At the ML-hybrid DFT (HSE06) level, Ge₀.₄₅Se₀.₄Ga₀.₀₈Te₀.₀₇ glass (remark: a learned potential made the glass) shows a predicted band gap excluding tail states of 1.71 eV.